- SnBa3Zr2Nb2O12 (space group #119): ML-r2SCAN meta-GGA shear elastic modulus 91 GPa
- Pm-3m LiTl(110) on P-4m2 AlInP2(001) [zincblende (100)]: ML-r²SCAN+rVV10 (remark: this method failed a lab check) ideal work of separation 1.15 J/m2
- Pr3Lu3Se13S2 (space group #148): ML-r²SCAN+rVV10 heat of formation -1.63 eV per atom
- NaSr3Gd(PO4)3Cl (space group #2): ML-r²SCAN and HSE06 electronic dielectric constant 2.73
- P-3m1 ZrS2(0001) on I4/m Ba2CaWO6(110): ML-r²SCAN+rVV10 with HSE06 band edges valence-band offset (ZrS2 minus Ba2CaWO6) 0.69 eV
- CoAl/F-terminated diamond(110) stack: ML-r²SCAN with HSE06 band edges (remark: this method failed a lab check) ΦBn 1.04 eV
- Ba3Al4O9 (space group #2), Cr-on-Al substitution (Cr(Al)), Δμ at the growth limit of lowest defect ΔHf: ML-r²SCAN with HSE06 band edges (remark: further charges may be stable) midgap formation energy 0.61 eV
- Se56Si21Te23 glass: ML-r²SCAN+rVV10 (remark: a learned potential made the glass) density 4.06 g/cm3
- BaAg2O2 (space group #141), Al-on-O substitution (Al(O)): ML-r²SCAN with HSE06 band edges (remark: further charges may be stable) trap level Et − Ev (+1/0) 1.79 eV
- Ca3CoMnO6 (space group #167): ML-HSE06 hybrid DFT electronic dielectric constant 4.34
- Hf4IrN2 (space group #194): ML-r2SCAN meta-GGA shear elastic modulus 102 GPa
- Ti3In4Pd12Pt (space group Pm): ML-r2SCAN meta-GGA bulk resistivity at room temperature 46.0 μΩ-cm
- MgIr2O6 (space group #162), (0001) slab: ML-RPBE Ead of O using RPBE 2.92 eV
- BaAg5(0001) deposited on Sc2O3(100): ML-r²SCAN+rVV10 (remark: this method failed a lab check) ideal work of separation 1.22 J/m2
- Fe3CaB6N6 (space group P-31m): ML-r2SCAN meta-GGA bulk modulus B 177 GPa
- La0.7Mg0.23Si0.07O1.42 glass: ML-r2SCAN meta-GGA (remark: a learned potential made the glass) εs 22.7
- InAs1−xPx (x = 0.625)/AlxGa1−xAs (x = 0.25) heterojunction (substrate: In0.4375Ga0.5625P(001)): ML-HSE06+SOC (remark: this method failed a lab check) valence-band offset (InAs0.375P0.625 minus Al0.25Ga0.75As) 0.14 eV
- LiPrO2 (space group Pbam): ML-HSE06 hybrid DFT electronic dielectric constant 3.91
- BaCuAl2 (space group Cmcm): ML-PBEsol+SOC bulk resistivity at room temperature 27.4 μΩ-cm
- K2Ag2ThS4 (space group #12), single K ↔ Ag site swap, charge: 0: ML-r2SCAN meta-GGA swap energy ΔE_swap for two nearby atoms 1.88 eV
- Mg2Pd17 (space group F-43m), (111) surface: ML-r2SCAN meta-GGA surface energy γ 1.48 J/m2
- CaAg2F6 (space group #2), (1-10) slab, from the bulk band edges: ML-r²SCAN+rVV10 ionization potential (IP) 7.77 eV
- RbMgAlP2 (space group P2/c), Mg on Al's site, in the growth that favours it most: ML-r²SCAN+rVV10 with HSE06 band edges (remark: further charges may be stable) midgap formation energy 0.21 eV
- MgZrS2 (space group P63/mmc): ML-rev-vdW-DF2 heat of formation -1.61 eV per atom
- InxAl1−xP (x = 0.3125)/In0.5Al0.3125Ga0.1875Sb0.8125P0.1875 heterojunction (substrate: AlAs0.77Sb0.23(110)): ML-HSE06+SOC (remark: this method failed a lab check) valence-band offset (In0.3125Al0.6875P minus In0.5Al0.3125Ga0.1875Sb0.8125P0.1875) -1.47 eV
- Ce8Pt2ZrO20 (space group #12): ML-r²SCAN+U, with HSE06's ε∞ static k value 27.4
- Ta2Tl2Zn2CdO10 (space group #2), neutral O-site vacancy (V(O)), at the O-rich extreme: ML-r²SCAN0 defect formation energy 1.61 eV
- TaGe (space group #198), Ga-on-Ge substitution (Ga(Ge)), Δμ at the growth limit of lowest defect ΔHf: ML-r²SCAN with HSE06 band edges (remark: further charges may be stable) midgap formation energy 0.41 eV
- ZrZn (space group Pm-3m): ML-r²SCAN+rVV10 bulk modulus B 119 GPa
- CaLa3Pd8 (space group #160): ML-r2SCAN meta-GGA heat of formation -0.80 eV per atom
- SrSiAlOxNy glass (Sr:Si:Al = 51:41:8, O:N = 80:20): ML-HSE06 hybrid DFT (remark: a learned potential made the glass) estimated energy gap including band tails 3.92 eV
- Al0.6875Ga0.3125As0.5625Sb0.4375/Hg0.125Cd0.375Mg0.5S heterojunction (substrate: Ge(110)): ML-HSE06+SOC (remark: this method failed a lab check) conduction-band offset (Hg0.125Cd0.375Mg0.5S minus Al0.6875Ga0.3125As0.5625Sb0.4375) -0.41 eV